# A fitted model's guesses

ZrNb2W (space group P4/mmm) by ML-r2SCAN+rVV10 → bulk modulus 171 GPa
Ba₂Ni(BS₃)₂ (space group C2/m, #12) by ML-HSE06 hybrid DFT → electronic part of the relative permittivity (εel) 5.18